Estimated by a model fitted to DFT

We ran surrogate HSE06 on an Y dopant on a Ca site complexed with an interstitial Mn atom in fluorite calcium fluoride and found that its binding energy (positive if they attract) (between neutral defects) is 1.7 eV.
When an Ag dopant on a Hf site complexed with a F dopant on an O site in HfZrO4 (HZO) (Pc, no. 7) (ordered alloy) is calculated with ML-estimated HSE06, the binding energy (positive if they attract) (Ag_Hf(-1) + F_O(+1) → Ag_Hf–F_O(0)) is 0.78 eV.
We ran ML-predicted HSE06 on Sn on Si's site next to interstitial Fe in zinc-blende SiGe (F-43m) (an ordered alloy) and found that its binding energy (positive if they attract) (between neutral defects) is 0.04 eV.
We ran estimated HSE06 on a Ge dopant on a Zn site complexed with a N dopant on a Te site in ZnTe (zinc telluride) (F-43m, no. 216) and found that its binding energy (positive if they attract) (Fermi level at mid-gap) is 0.39 eV.